Approximate values: calculated results with some random noise added.

We report the approximate r²SCAN with HSE06 band edges E<sub>F</sub> − E<sub>v</sub> at the interface for W on top of CdTe(001) (remark: this method failed a lab check: a barrier's change between two contacts on one III–V crystal; this method failed a lab check: a barrier's change between two nitrides or other such compounds on Si or Ge) as about 0.43 eV.
The approximate r²SCAN with HSE06 band edges number for the E<sub>c</sub> − E<sub>F</sub> at the interface of Fe on GaN(000-1) (remark: this method failed its lab check) is 0.67 eV.
For the migration energy barrier E<sub>m</sub> parallel to the (0 0 1) plane for P<sub>i</sub> diffusion in rhombohedral lithium metatantalate (R3c, #161, q=+3), the approximate r2SCAN meta-GGA value is 3.8 eV.
Turning to a bilayer with MgAl<sub>2</sub>Se<sub>4</sub> on top of HgI<sub>2</sub> (remark: this method failed a lab check: barrier for holes), the approximate r²SCAN+rVV10 with HSE06 band edges band offset VBM(bottom layer) − VBM(top layer) amounts to about -1.03 eV.
As for Mg in the Ta matrix (T = 850 K), the minimum segregation energy with approximate r2SCAN meta-GGA comes out at -0.56 eV.
Our approximate r2SCAN meta-GGA estimate of the diffusion barrier in the (2 0 -1) plane (upper limit) for Ca<sub>i</sub> diffusion in β-gallia (C2/m, #12, q=+2) is 1.68 eV.
Property: association energy (neutral pair from neutral constituents, energy released on pairing); system: Mg on Si's site next to Mg on Si's site in 4H-SiC (P63mc) (remark: Mg_Si–Mg_Si can rearrange into a lower defect); approximate HSE06 hybrid DFT value: about -0.08 eV.
[approximate dielectric-dependent hybrid with spin–orbit coupling] The band offset CBM(second layer) − CBM(first layer) for the interface of Na<sub>x</sub>Ag<sub>1−x</sub>NbO<sub>3</sub> (x = 0.5) with CaSn<sub>x</sub>Ti<sub>1−x</sub>O<sub>3</sub> (x = 0.5) on SrTiO<sub>3</sub>(001) (remark: this method failed a lab check: barrier for electrons) is about 1.51 eV.
For a system consisting of an YMg(110) [Pm-3m]/Sr<sub>3</sub>P<sub>4</sub>(010) [Fdd2] Schottky contact (remark: this method failed a lab check: a barrier's change between two metals on one substrate), the approximate r²SCAN+rVV10 with HSE06 band edges E<sub>c</sub> − E<sub>F</sub> at the interface is about 0.5 eV.
We consider the N<sub>O</sub>-Ta<sub>Hf</sub> associate in m-hafnium dioxide, for which the approximate HSE06 hybrid DFT charge-state transition level (3+/0) under the CBM is about 3.83 eV.
Q: What is the approximate HSE06 hybrid DFT E<sub>seg</sub> (relative to bulk GaAs) for the Al<sub>0.5</sub>Ga<sub>0.5</sub>As/GaAs(001) heterostructure with an interfacial As atom replaced by C (1.56×10¹⁴ per cm²)? A: -0.25 eV.
This section concerns the V<sub>Ga</sub>-V<sub>Sb</sub> associate in gallium(III) antimonide (remark: v_Sb can rearrange into a lower defect), whose association energy (neutral pair from neutral constituents, energy released on pairing) in approximate HSE06 hybrid DFT is 2.88 eV.
[approximate r2SCAN meta-GGA] The lowest energy found at a separation of 4.37 Å relative to the nearest-neighbor pair (charge state +1) for the Ga<sub>Al</sub>-Hf<sub>Al</sub> associate in aluminium nitride is -0.10 eV.
Our approximate HSE06 hybrid DFT estimate of the charge-state transition level (2+/0) referenced to the VBM for the Si<sub>Y</sub>-H<sub>i</sub> associate in C-type yttrium(III) oxide is 3.8 eV.
